Estimates for ideal, clean interfaces

Within ML-predicted r2SCAN+rVV10, R-3m PtCoO2(0001) on Fd-3m Si(111) (remark: this method failed a lab check: work of separation) is found to have a work of separation of 5.24 J/m².